Surrogate-model predictions

Task: estimate the ML-HSE06 result for an extra, interstitial Cu atom next to a Na atom at an interstitial site in c-Si.
Answer: binding energy with the Fermi level at the valence band's top -0.23 eV

Q: What does ML-estimated HSE06 give for a complex of barium in place of one germanium atom and interstitial nitrogen in α-Ge?
A: The energy released by the reaction Ba_Ge(-1) + N_i(0) → Ba_Ge–N_i(-1) is 1.27 eV.

Task: estimate the ML-estimated HSE result for interstitial Cu neighboring interstitial vanadium in cubic diamond (carbon).
Answer: binding energy (positive if they attract) (Fermi level at the conduction band's bottom) 2.14 eV

Task: estimate the surrogate HSE06 result for Li on Al's site next to interstitial Cr in wurtzite AlN.
Answer: binding energy of the complex formed via Li_Al(-2) + Cr_i(+1) → Li_Al–Cr_i(-1) 2.05 eV

Q: What does ML-HSE06 give for a complex of a Nb_Hf substitution and interstitial F in monoclinic HfO2 in P21/c?
A: The energy gain upon Nb_Hf(0) + F_i(-1) → Nb_Hf–F_i(-1) is 0.14 eV.

Q: What does ML-HSE06 give for a Ni interstitial beside an O_As substitution in zinc-blende GaAs in F-43m?
A: The energy released by the reaction O_As(+1) + Ni_i(0) → O_As–Ni_i(+1) is 0.5 eV.

Q: What does surrogate HSE06 give for substitutional Y on the Ga site as a nearest neighbour of the Nb_Ga substitutional defect in β-Ga2O3?
A: The binding energy of the pair in charge state +1 is 0.1 eV.

Q: What does estimated HSE06 give for substitutional Ta on the In site adjacent to one F atom in place of a host O atom in cubic In2O3?
A: The binding energy of the complex formed via F_O(+1) + Ta_In(+2) → F_O–Ta_In(+3) is -0.84 eV.

Q: What does ML-estimated HSE06 give for the nearest-neighbour configuration of the P-on-S substitution and a single Te atom replacing S in 2H-MoS2?
A: The binding energy of the complex formed via P_S(-1) + Te_S(0) + h⁺ → P_S–Te_S(0) is 0.17 eV.

Task: estimate the ML-HSE06 result for the first-neighbour pair formed by one Zr atom in place of a host O atom and the H interstitial in monoclinic ZrO2.
Answer: pair binding energy for a Fermi level at the conduction band's bottom 0.51 eV

Task: estimate the estimated HSE06 result for Re at a site normally held by Ga paired with one Hf atom in place of a host In atom at nearest-neighbour distance in crystalline InGaZnO4, with Ga and Zn ordered in rows.
Answer: defect-pair binding energy for Hf_In(+1) + Re_Ga(+1) → Hf_In–Re_Ga(+2) -0.15 eV

Q: What does ML-HSE06 give for the nearest-neighbour configuration of substitutional Be on the La site and a single Ge atom replacing La in hexagonal La2O3?
A: The charge-conserving binding energy for Be_La(-2) + Ge_La(-3) → Be_La–Ge_La(-5) is -0.06 eV.